Estimates for ideal, clean interfaces

Task: estimate the estimated r2SCAN+rVV10 result for Pm-3m SmRh(110) on Cmce LaOS(201) (remark: this method failed a lab check: work of separation).
Answer: interface separation energy 2.08 J m-2

Q: What does estimated r2SCAN+rVV10 give for I-42d CuInSe2(101) on R-3m SrCN2(11-20)?
A: The interface separation energy is 1.1 J m-2.

Q: What does estimated r2SCAN+rVV10 give for Pm-3m Cu3Au(100) on R-3m CuAlO2(01-12) (remark: this method failed a lab check: work of separation)?
A: The interface separation energy is 1.42 J m-2.

Task: estimate the estimated r2SCAN+rVV10 result for Ni₃B (010) on cubic TaN (100).
Answer: interface separation energy 3.87 J m-2

Q: What does estimated r2SCAN+rVV10 give for TaB₂ (101̄1) on KCl (110) (remark: this method failed a lab check: work of separation)?
A: The interface separation energy is 0.5 J m-2.

Q: What does estimated r2SCAN+rVV10 give for MgH₂ (110) on RbLaS₂ (0001)?
A: The interface separation energy is 0.22 J m-2.

Task: estimate the estimated r2SCAN+rVV10 result for Cmcm ZrSi2(021) on P63/mmc RhTe(10-10).
Answer: interface separation energy 1.83 J m-2

Q: What does estimated r2SCAN+rVV10 give for P63/mmc Zn(10-10) on Pmc21 AlGaN2(100) [wurtzite (11-20)] (remark: this method failed a lab check: work of separation)?
A: The interface separation energy is 1.39 J m-2.

Q: What does estimated r2SCAN+rVV10 give for Al (111) on Zr₂N₂S (0001) (remark: this method failed a lab check: work of separation)?
A: The interface separation energy is 1.33 J m-2.

Q: What does estimated r2SCAN+rVV10 give for RbO (013) on SrMg₂Sb₂ (0001)?
A: The interface separation energy is 0.39 J m-2.

Q: What does estimated r2SCAN+rVV10 give for HfC (100) on Ga (001)?
A: The interface separation energy is 1.81 J m-2.

Q: What does estimated r2SCAN+rVV10 give for ScGe (001) on Mo₃Ge (100)?
A: The interface separation energy is 3.55 J m-2.

Q: What does estimated r2SCAN+rVV10 give for Pbcn V2C(110) on Fm-3m ThN(110)?
A: The interface separation energy is 3.55 J m-2.

Task: estimate the estimated r2SCAN+rVV10 result for the Nb₂O₅ (111)/TiAl (101) interface (remark: this method failed a lab check: a work of adhesion's change between two substrates).
Answer: work of interfacial separation per unit area 2.27 J m-2

Q: What does estimated r2SCAN+rVV10 give for Fm-3m Rh(111) on Pmmn Cu3Sn(100)?
A: The interface separation energy is 4.1 J m-2.

Q: What does estimated r2SCAN+rVV10 give for Pd (100) on ZrGe₂ (021)?
A: The interface separation energy is 3.6 J m-2.

Task: estimate the estimated r2SCAN+rVV10 result for Hf₃AlN (001) on CsICl₂ (123̄2) (remark: this method failed a lab check: work of separation).
Answer: interface separation energy 2.69 J m-2

Q: What does estimated r2SCAN+rVV10 give for BP (111)B on ScCl₃ (0001)?
A: The interface separation energy is 0.22 J m-2.

Q: What does estimated r2SCAN+rVV10 give for Fm-3m Ir(111) on Fd-3m LaPt2(110)?
A: The interface separation energy is 3.82 J m-2.

Q: What does estimated r2SCAN+rVV10 give for NbTe₄ (100) on BP (110) (remark: this method failed a lab check: work of separation)?
A: The interface separation energy is 0.4 J m-2.

Task: estimate the estimated r2SCAN+rVV10 result for NbGe₂ (0001) on trigonal GeO₂ (101̄0) (remark: this method failed a lab check: work of separation).
Answer: interface separation energy 2.53 J m-2

Task: estimate the estimated r2SCAN+rVV10 result for CaCl₂ (100) on ZrSe₂ (0001).
Answer: interface separation energy 0.11 J m-2

Q: What does estimated r2SCAN+rVV10 give for Fd-3m LaRh2(110) on Pnma LaGaO3(001) (remark: this method failed a lab check: work of separation)?
A: The interface separation energy is 1.79 J m-2.

Task: estimate the estimated r2SCAN+rVV10 result for ScSe (100) on ScRh₃ (100).
Answer: interface separation energy 3.18 J m-2

Q: What does estimated r2SCAN+rVV10 give for Pnma PdSi(101) on R-3m KErS2(0001) (remark: this method failed a lab check: work of separation)?
A: The interface separation energy is 0.37 J m-2.

Task: estimate the estimated r2SCAN+rVV10 result for ScAs (100) on AgScSe₂ (101̄2) (remark: this method failed a lab check: work of separation).
Answer: interface separation energy 1.03 J m-2

Task: estimate the estimated r2SCAN+rVV10 result for Ir (110) on LaRh (010).
Answer: interface separation energy 4.06 J m-2

Q: What does estimated r2SCAN+rVV10 give for K₃Sb (101̄0) on Sb₂TeSe₂ (0001)?
A: The interface separation energy is 0.33 J m-2.

Q: What does estimated r2SCAN+rVV10 give for hexagonal C (0001) on AlGaN₂ (010) [wurtzite (10-10)] (remark: this method failed a lab check: work of separation)?
A: The interface separation energy is 0.41 J m-2.

Q: What does estimated r2SCAN+rVV10 give for Fm-3m Au(110) on P-3m1 SrMg2Sb2(0001) (remark: this method failed a lab check: work of separation)?
A: The interface separation energy is 1.91 J m-2.

Task: estimate the estimated r2SCAN+rVV10 result for Cu (110) on Cu₂SiS₃ (010) (remark: this method failed a lab check: work of separation).
Answer: interface separation energy 1.7 J m-2

Task: estimate the estimated r2SCAN+rVV10 result for Cu (111) on KAs (010) (remark: this method failed a lab check: work of separation).
Answer: interface separation energy 0.73 J m-2